Rough figures, taken from calculations and perturbed at random

crystal; symmetry; case; theory; remark; result
wurtzite zinc oxide; -; interstitial As (Asᵢ) diffusion, 3+ charge state; approximate hybrid DFT (HSE06); In r2SCAN a form with the displaced host atom further from the guest, or the host further rearranged, lies up to 0.4 eV below the lowest compact form; migration barrier (within the (0 0 1) plane) 1.55 eV
zinc-blende aluminum arsenide; -; interstitial H (Hᵢ) diffusion, 1- charge state; approximate DFT (r2SCAN); -; migration barrier (in all three dimensions) 1.56 eV
4H-SiC; P63mc; C on Si's site next to Mg on Si's site; approximate hybrid DFT (HSE06); -; transition level above valence band (+1/0) 0.1 eV
monoclinic ZrO2; P21/c; C on O's site next to Mg on Zr's site; approximate hybrid DFT (HSE06); "the host may rearrange around C_O–Mg_Zr(+6); C_O–Mg_Zr(+6) may not be converged"; transition level above valence band (+6/+4) 0.2 eV
periclase (magnesium oxide); -; vacancy–H complex (V_{O}–Hᵢ); approximate hybrid DFT (HSE06); -; binding energy (positive if they attract) (v_O(+2) + H_i(+1) → v_O–H_i(+3)) -0.6 eV
bixbyite indium oxide; -; vacancy-mediated Be diffusion on the In sublattice, 4- charge state; approximate hybrid DFT (HSE06); The guest and the vacancy have formal charges of one sign, so they may repel, and be kept together only by the definition; migration barrier (in all three dimensions) 2.15 eV
β-Ga2O3; C2/m; Al on Ga's site next to C on O's site; approximate hybrid DFT (HSE06); -; binding energy (positive if they attract) (Al_Ga(0) + C_O(-1) → Al_Ga–C_O(-1)) -0.74 eV
YF3; Pnma; Cu migration by the interstitial mechanism, orthorhombic, charge +2, unpaired electrons: 1; approximate DFT (r2SCAN); -; migration barrier (along [0 1 0]) 1.56 eV
anatase titanium dioxide; I4₁/amd, tetragonal; N–Y complex (N_{O}–Y_{Ti}); approximate hybrid DFT (HSE06); "N_O–Y_Ti(+6) may not be converged; the host may rearrange around N_O–Y_Ti(+6); the host may rearrange around N_O(+7); N_O(+7) may not be converged"; binding energy (positive if they attract) (N_O(+7) + Y_Ti(-1) → N_O–Y_Ti(+6)) -0.04 eV
Ge; Fd-3m; Mn migration by the interstitial mechanism, diamond-cubic, charge +2, unpaired electrons: 5; approximate DFT (r2SCAN); -; migration barrier (in all three dimensions) 1.08 eV
cubic diamond (carbon); -; Ge–Mg complex (Ge_{C}–Mg_{C}); approximate hybrid DFT (HSE06); -; binding energy (positive if they attract) (Ge_C(0) + Mg_C(0) → Ge_C–Mg_C(0)) 2.76 eV
monoclinic hafnium oxide; P2₁/c, monoclinic; N–Li complex (N_{O}–Liᵢ); approximate hybrid DFT (HSE06); -; binding energy (positive if they attract) (N_O(+2) + Li_i(+1) → N_O–Li_i(+3)) -0.29 eV
A-type lanthanum oxide; -; F–N complex (F_{O}–N_{O}); approximate hybrid DFT (HSE06); a level of F_O(0) may be missing; binding energy (positive if they attract) (between neutral defects) 2.88 eV
zinc-blende Si₀.₅Ge₀.₅; -; F–H complex (Fᵢ–Hᵢ), an ordered alloy; approximate hybrid DFT (HSE06); F_i can rearrange into a lower defect; binding energy (positive if they attract) (Fermi level at mid-gap) 0.93 eV
BeO; P63mc; F migration by the interstitial mechanism, wurtzite, charge +1; approximate DFT (r2SCAN); At the highest saddle the closed shell isn't the lowest electronic state; migration barrier (in all three dimensions) 2.6 eV
alpha-gallium nitride; -; B–Li complex (B_{Ga}–Liᵢ); approximate hybrid DFT (HSE06); -; binding energy (positive if they attract) (B_Ga(0) + Li_i(+1) → B_Ga–Li_i(+1)) 0.49 eV